Predictions of a model fitted to DFT for known or invented materials (not simulated directly)

Within an ML model of a dielectric-dependent hybrid + spin-orbit coupling, β-Ga2O3/β-AlIn0.25Ga0.75O3 on β-Al0.5In0.25Ga1.25O3(001) (remark: this method failed a lab check) is found to have a valence band offset of β-Ga2O3 with respect to β-AlIn0.25Ga0.75O3 of 0.2 eV. Within ML-r2SCAN, Ni88Co5B7 metallic glass (at.%) (remark: a learned potential made the glass; the modulus is about 15% above a fully relaxed glass's) is found to have an elastic modulus (E) of 128 GPa. Within ML-r2SCAN+rVV10, the NiSi2(111)/1L PdS2 junction is found to have a Wad (unrelaxed) of 1.1 J m-2. Pd(111) on ScN(001) (rock salt structure) was studied in ML-r2SCAN+rVV10 with HSE06 band edges, where its Ec − EF at the interface equals 0.2 eV. Within ML-r2SCAN, SrCa3Ge4Pt2 [P4/mbm] is found to have a Drude plasma frequency of 3.4 eV. Within ML-r2SCAN+D4, BaSrScTaO6 [I-4] (remark: without LO-TO splitting) is found to have a highest Γ-point phonon frequency of 830 cm-1. a-(Al2O3)0.583(B2O3)0.157(WO3)0.261 was studied in ML-r2SCAN+rVV10 (remark: a learned potential made the glass), where its formation energy E_f equals -2.9 eV per atom. a-(ZrO2)0.31(TiO2)0.31(SiO2)0.2(SrO)0.18 was studied in ML-r2SCAN with HSE06's shift (remark: a learned potential made the glass; this method failed a lab check), where its estimated optical band gap Eg from the Tauc plot equals 4.5 eV. Ga2AlVO6 [No. 15] was studied in ML-r2SCAN+U, where its valence-band hole effective mass equals 14 m0. Within ML-r2SCAN+U and HSE06, MnFeF4 [No. 30] is found to have an εs of 7. Within ML-r2SCAN+rVV10, a neutral Te vacancy in HgCd2TeSe2 [Cmc21] (Te-rich) is found to have a defect formation energy of 1.8 eV. Hf3Cu4Si2 [P4/mmm] was studied in ML-r2SCAN, where its electrical resistivity at 300 K equals 39 micro-ohm cm. Within ML-BEEF-vdW, Gd3Ga5S3O9 [No. 230] is found to have an estimated band gap of 2.3 eV. Sc migration by the interstitial mechanism in YScNi2Sb2 [P-4m2] (charge: 3, path: the easiest) was studied in ML-HSE06 on a learned potential's paths, where its diffusion barrier equals 1.5 eV. Within ML-r2SCAN, silver containing dissolved manganese at 650 kelvin is found to have a Gibbs free energy of grain boundary segregation of 0.0 eV. Within ML-r2SCAN+rVV10 with HSE06 band edges, Ti vacancy in Li3Y2TiS6 [C2/m] (remark: further charges may be stable) is found to have a donor level (+1/0) above Ev of 0.6 eV. amorphous SiO2/HfO2 with an oxide layer of Ra, at 3.6×10¹⁴ cations/cm² was studied in ML-r2SCAN (remark: a learned potential made the glass; this method failed a lab check; the HfO2 is largely crystalline), where its Vth change equals -1.12 V. Within ML-r2SCAN, an amorphous SiO2/HfO2 stack with an oxide layer whose cations are 75% magnesium and 25% europium (remark: a learned potential made the glass; this method failed a lab check; the HfO2 is largely crystalline) is found to have a Vth change of -0.37 V. Within ML-r2SCAN, Pt3In on Si(110), with segregated Te is found to have an areal energy density of the interface of -0.8 J m-2. Within an ML model of a dielectric-dependent hybrid + spin-orbit coupling, the junction between LaIn0.25Lu0.75O3 and La0.5Bi0.5ScO3, coherently strained to (001)-oriented BaTiO3 (remark: this method failed a lab check) is found to have a conduction band offset of La0.5Bi0.5ScO3 with respect to LaIn0.25Lu0.75O3 of -1.9 eV. Within ML-DD-RSH-CAM with spin-orbit coupling, CeCr(PO4)2 [R-3] is found to have an estimated band gap of 6.0 eV. Sr(ClO3)2·H2O [No. 15] was studied in ML-r2SCAN (remark: without LO-TO splitting), where its highest Γ-point phonon frequency equals 3706 cm-1. Within ML-r2SCAN, the (1 2 1) surface of Mg3B2N4 [No. 71] is found to have a surface energy σ of 1.0 J m-2. Within ML-r2SCAN, IrPt4Ga [P4/mmm] is found to have a K0 of 257 GPa. Pb5CuSb2O11 [P1] was studied in ML-r2SCAN+U, where its valence-band hole effective mass equals 6 m0. Within ML-r2SCAN+U, the (1 1 1) surface of Cs3Co(NO2)6 [No. 202] (from the bulk band edges) is found to have an E_vac − E_VBM of 5.6 eV. a-Ga22Te25Se53 (at.%) was studied in ML-r2SCAN+D3 (remark: a learned potential made the glass), where its estimated E_gap (excl. tail states) equals 1.1 eV. amorphous Sn0.7Si0.3O2 on 4H-SiC was studied in ML-r2SCAN with hybrid band edges (remark: a learned potential made the glass; this method failed a lab check), where its conduction band offset (Sn0.7Si0.3O2 minus 4H-SiC) equals -1.3 eV. Within ML-r2SCAN+rVV10 with HSE06 band edges, the ZrSiS/1L MoTe2 junction (remark: this method failed a lab check) is found to have an Ec − EF at the interface of 1.1 eV. Within ML-r2SCAN+rVV10 with HSE06 band edges, cubic YN(100) on rhombohedral NaInSe2(01-12) is found to have a valence band offset of YN with respect to NaInSe2 of 1.5 eV. Within ML-r2SCAN, ordered LaNi2Sn1.5Ge0.5 [No. 115] is found to have a formation energy of -0.6 eV per atom. Within ML-r2SCAN on a learned potential's paths, As diffusing interstitially in RbInAsTe [No. 63] (path: the easiest) is found to have a diffusion barrier of 0.4 eV.